Formula  Method  Remark  Result
Ba0.5Pb0.5SnO3/PbZr0.5Sn0.5O3 heterostructure (substrate: YInO3(001))  an ML model of a dielectric-dependent hybrid + SOC  this method failed a lab check  valence band step from PbZr0.5Sn0.5O3 to Ba0.5Pb0.5SnO3 -0.62 eV
La0.5Y0.5Al0.25Sc0.75O3/KTa0.75Nb0.25O3 heterostructure (substrate: SrGeO3(001))  an ML model of a dielectric-dependent hybrid + SOC  this method failed a lab check  valence band step from KTa0.75Nb0.25O3 to La0.5Y0.5Al0.25Sc0.75O3 0.29 eV
PbTiO3/YInO3 on NdGaO3(001)  an ML model of a dielectric-dependent hybrid + SOC  this method failed a lab check  valence band step from YInO3 to PbTiO3 1.02 eV
NaSbO3/NaTaO3 heterostructure (substrate: NaSbO3(001))  an ML model of a dielectric-dependent hybrid + SOC  this method failed a lab check  valence band step from NaTaO3 to NaSbO3 -0.50 eV